Machine-learning estimates, not calculations

[surrogate HSE06] rutile TiO2, 1NN complex of a single F interstitial with S substituting for O: binding energy of the pair in charge state +5 = 1.12 eV
[ML-estimated HSE06] polar orthorhombic HfO2, interstitially diffusing Se, q = +6: kinetic barrier to long-range diffusion = 2.53 eV
[estimated HSE06] monoclinic Ga2O3, interstitial Cr immediately neighbouring S on the O sublattice (remark: shallow levels aren't counted): transition level above valence band (+5/+4) = 0.98 eV
[estimated HSE06] cassiterite (SnO2), substitutional Ag on the Sn sublattice paired with Ca on the Sn site (remark: shallow levels aren't counted): -2/-3 level, VBM-referenced = 1.99 eV
[ML-estimated HSE06] silicon, nearest-neighbour pair of one Ag atom in place of a host Si atom and B occupying one Si site (remark: shallow levels aren't counted): (+1/0) level measured from the valence band maximum = 0.08 eV
[estimated HSE06] 4H-SiC, Sb at a site normally held by Si adjacent to Pd on the C sublattice: binding energy (positive if they attract) (Pd_C(-1) + Sb_Si(+1) → Pd_C–Sb_Si(0)) = 0.85 eV
[ML-HSE06] α-Al2O3, Ti on the Al sublattice immediately neighbouring one F atom in an interstitial position: fixed-charge binding energy for Ti_Al(+1) + F_i(0) → Ti_Al–F_i(+1) = 0.32 eV
[ML-HSE06] zinc-blende GaAs, Te on the As site beside K in place of one Ga atom (remark: shallow levels aren't counted): transition level above valence band (+1/0) = 0.22 eV
[surrogate HSE06] CdTe in F-43m, migration of interstitial phosphorus, zinc-blende, charge -1: migration barrier = 0.76 eV
[estimated HSE06] tetragonal SrTiO3, boron atom occupying a strontium site next to iron at a titanium site (remark: shallow levels aren't counted): ε(-2/-3) above the valence band maximum = 3.25 eV
[ML-estimated HSE06] monoclinic ZrO2 in P21/c, single O interstitial next to C substituting for O (remark: shallow levels aren't counted): -2/-4 level, VBM-referenced = 3.9 eV
[ML-predicted HSE06] α-quartz SiO2 in P3221, Zn on Si's site next to a vacancy of O (remark: shallow levels aren't counted): 0/-1 ionization level above the VBM = 4.09 eV